Estimates, from a fitted model

Columns: ML-estimated fundamental band gap [eV]; ML-estimated volume per atom V₀ [Å³]
FeGeAs2 = 0.44 18.8
CdO0.97S0.03 = 2.4 13.2
Na3Er3CoGa2S10 = 2.3 22
TbAgSe2 = 1.7 25
Hf0.5Al0.5N1.15 = 3.1 10.9
KGe2N3 = 3.3 13.3
Ag0.8Cu0.2BiP2S6 = 1.5 22
Cs2Hg3Bi4Se2Br16 = 2.4 34
K1.96Rb0.04TiCu2S4 = 2.1 22
GeBiTe3 (R-3, No. 148) = 0.13 32
LiTe2Tl = 0.54 30
TbBrO = 5.3 20
Ga2SiTe = 1.4 25
Ag7PO6 = 1.9 14.5
KTiS2 = 1.1 21
Tl0.8In0.75Sn0.25Se2 = 1.7 29
Gd3Sc2Fe3O12 = 2.2 12.2
Al0.45Ga0.55P = 2.4 20
AlGaSnO4 = 3.6 13.9
Al0.8Y0.2N = 4.5 11.5
SPbO = 1.9 20
Cs2SnI2.2Cl3.8 = 2.5 36
Cs2Eu3Se4 = 2.2 36
In2Cd0.25Hg0.75S4 = 1.8 23
Hg2IF3 = 3.1 21
Rb0.75K0.25Br = 6.8 40
AgGaHf1.99Zr0.01S2Se4 (Fdd2, No. 43) = 1.5 24
EuY2O4 = 2.7 14.8
Sn0.9Ca0.1Se (Fm-3m, No. 225) = 0.58 27
K3Sm3Pd8S14 = 1.4 21
Zn0.85Cd0.15Te (F-43m, No. 216) = 2.1 29
Ba0.95Sr0.05SnO3 = 3.3 13.9